ZnRh2O4 in Fd-3m | ML-DFT (r2SCAN) | estimated band gap: 1.4 eV
Ag3 Nb1 S2 Te2 in Cmm2, No. 35 | ML-hybrid DFT (HSE06) | electronic permittivity: 5.7
Fe1 Mn3 W2 in R-3m, No. 166 | ML-DFT (r2SCAN) | resistivity at 300 K: 75 μΩ cm
Al4 Ca7 Ge8 Ta8 in P-1, No. 2 | ML-DFT (r2SCAN) | formation energy: -0.5 eV per atom
C<sub>18</sub>H<sub>12</sub>F<sub>4</sub>I<sub>2</sub>Er<sub>2</sub> in P-1, No. 2 | ML-r2SCAN+rVV10 | shear modulus: 7 GPa
amorphous B<sub>48</sub>Co<sub>44</sub>Ta<sub>8</sub> | ML-DFT (r2SCAN) (remark: a learned potential made the glass) | density: 8.8 g/cm³
palladium in P4<sub>1</sub>32, No. 213, Fe at infinite dilution | ML-DFT (r2SCAN) | heat of solution from its element: -0.8 eV
Dy6 Ir1 La1 Se13 Ti4(001) surface in C2/m, No. 12 | ML-r2SCAN+rVV10 | work function: 3.8 eV
As1 Mg1 Se1 Sm1 in R3m, No. 160, at 300 K | ML-r2SCAN+rVV10 | isotopically pure lattice thermal conductivity: 6 W/(m K)
K4 O5 Sr3 in P2/c, No. 13 | an ML model of an optimally tuned hybrid | estimated band gap: 4.6 eV
GaSb<sub>0.6875</sub>As<sub>0.3125</sub>–InAs heterointerface, coherently strained to (001)-oriented InAs | ML-HSE06+SOC (remark: this method failed a lab check) | electron barrier from the first layer into the second: -0.6 eV
Y2Ta2CrAtO10 in R3m | ML-r2SCAN+rVV10 | mean electron effective mass: 2.1 electron masses
Mg5ZnIn2 in I4/mmm, (001) surface | ML-DFT (r2SCAN) | work function: 3.9 eV
CdS (10-10) [P6<sub>3</sub>mc]/VS<sub>4</sub> (11-1) [C2/c] | ML-r2SCAN+rVV10 with HSE06 band edges | valence offset (film less substrate): -0.7 eV
Al1 Cu2 In1 Se4(001) surface in I-42m, No. 121, from the bulk band edges | ML-hybrid DFT (HSE06) | ionization potential: 5.3 eV
In3 W1 Zn12 in P4/mmm, No. 123 | ML-DFT (r2SCAN) | plasma frequency: 5.2 eV
Hf3FePd12 in P4/mmm | ML-DFT (r2SCAN) | plasma frequency: 2.7 eV
Ga1 P1 S1 Si1(0001) surface in P3m1, No. 156, from the bulk band edges | ML-r2SCAN+rVV10 | ionization potential: 5.5 eV
amorphous Si<sub>0.6</sub>Y<sub>0.22</sub>Al<sub>0.18</sub>O<sub>1.59</sub>N<sub>0.14</sub> | ML-DFT (r2SCAN) (remark: a learned potential made the glass) | static dielectric constant: 8
Pb<sub>0.5</sub>Ca<sub>0.5</sub>SnO<sub>3</sub>–PbTi<sub>0.75</sub>Sn<sub>0.25</sub>O<sub>3</sub> heterointerface, coherently strained to (001)-oriented CaZrO<sub>3</sub> | an ML model of a dielectric-dependent hybrid+SOC (remark: this method failed a lab check) | electron barrier from the first layer into the second: -0.6 eV
amorphous Al<sub>0.72</sub>Si<sub>0.28</sub>O<sub>1.23</sub>N<sub>0.27</sub> | ML-DFT (r2SCAN) (remark: a learned potential made the glass) | formation energy: -2.7 eV/atom
Cs2Fe(SO4)2·6H2O in P21/c, (010) surface, from the bulk band edges | ML-hybrid DFT (HSE06) | ionization potential: 5.0 eV
Ti4MnSb2 in I4/mcm, (301) surface | ML-DFT (PBEsol) | work function: 4.3 eV
amorphous ZrO<sub>2</sub>-Bi<sub>2</sub>O<sub>3</sub>-PbO (molar ratio 81.5:8.7:9.8) | ML-r2SCAN+rVV10 (remark: a learned potential made the glass) | density: 6.3 g/cm³
K1 O12 Ti6 in C2/m, No. 12 | ML-DFT (r2SCAN) | resistivity at 300 K: 162 μΩ cm
Bi<sub>2</sub>Te<sub>3</sub> (2L) | ML-r2SCAN+rVV10 (remark: this method failed a lab check) | work of separation: 0.30 J/m²
Tl (0001) on a rutile-type IrO<sub>2</sub> (101) substrate | ML-r2SCAN+rVV10 (remark: this method failed a lab check) | work of separation: 1.6 J/m²
Cu1 Er1 Sb2 in P4/nmm, No. 129 | ML-DFT (r2SCAN) | resistivity at 300 K: 21 μΩ cm
Cr2 S2 Se2 Zn1 in F-43m, No. 216 | ML-DFT (r2SCAN) | mean electron effective mass: 0.6 electron masses
YGa<sub>2</sub> on a BAs (001) substrate | ML-DFT (r2SCAN) | interface energy: 0.3 J/m²
Ba2 Cd1 Te4 in Pc, No. 7 | ML-hybrid DFT (HSE06) | estimated band gap: 1.0 eV
Nd4Si2O7S3 in I41/amd | ML-DFT (r2SCAN) | hole mass: 2.6 m_e